None of the values below was calculated or measured; each is a machine-learned estimate of what the named method would yield. Some random noise has been added.

Next is the Li interstitial located at the Si(001)/ZrGe2 boundary (remark: an idealized interface), where surrogate r2SCAN puts the bulk-to-interface segregation energy at -0.6 eV.
The surrogate r2SCAN number for the segregation energy (energy change on moving the dopant from inside the semiconductor to its most stable interface site) of the BaGe/Si(001) interface with an extra Hf atom between lattice sites (remark: an idealized interface) is -0.8 eV.
We consider the nearest-neighbour pair of substitutional Ru and Sc at an interstitial site in Si, for which the surrogate HSE06 binding energy (separated minus paired, all defects neutral) is 1.8 eV.
The table lists the surrogate r2SCAN solute segregation energy (energy with the dopant at its preferred interface site less that with it in the semiconductor) for substitutional Te at the boundary between Si(001) and a film of YGa6 (remark: an idealized interface) as -2.01 eV.
For the segregation energy (dopant energy at the best interface site minus that inside the semiconductor) for Be occupying one Si site at the Pt2Sn3/Si(001) interface (remark: an idealized interface), the surrogate r2SCAN value is -2.0 eV.
The interfacial segregation energy (energy at the preferred interface site, taking the semiconductor interior as zero) that surrogate r2SCAN assigns to an extra O atom between lattice sites where NiSi meets Ge(111) (remark: an idealized interface) is -0.4 eV.
Density functional theory with surrogate r2SCAN puts the bulk-to-interface segregation energy for the S_i defect at the junction of HfMo2 and SiGe(001) (remark: an idealized interface) at about -3.8 eV.
For an extra Pt atom between lattice sites at the interface of ScGe on Si(001) (remark: an idealized interface), surrogate r2SCAN gives the segregation energy per atom (most stable interface position minus a position inside the semiconductor) as -2.37 eV.
Based on surrogate r2SCAN, the work of separation after relaxation for TiN(001) deposited over 1.8e14 atoms/cm² of O on TaN(110) (rock salt structure) (remark: not checked against measurements) is estimated at about 1.28 J/m².
Surrogate HSE06 predicts the stepwise interstitial binding energy for the complex formed when the Au_i defect joins a complex of one vacancy and three P on adjoining lattice sites in germanium (remark: all defects neutral) to be about 4.8 eV.
[surrogate r2SCAN] The interfacial segregation energy (energy at the preferred interface site, taking the semiconductor interior as zero) for the Li interstitial at the interface of SiGe(001) with an overlayer of ZrGe (remark: an idealized interface) is -1.23 eV.
Note that the surrogate r2SCAN interface segregation energy for a single Ni interstitial at the boundary between Ge(111) and a film of Rh2Ge (Co2Si type) (remark: an idealized interface) is -1.38 eV.
This section concerns a single Li interstitial attached to a single BV defect in Ge (Fd-3m) (remark: all defects neutral), whose incremental interstitial binding energy in surrogate HSE06 is 2.0 eV.
With surrogate HSE06, the pair dissociation energy (energy needed to split the neutral pair into isolated neutral defects) for GeO2 (P3121) with Fe occupying one Ge site sitting right next to a single Ni atom replacing Ge is 1.46 eV.
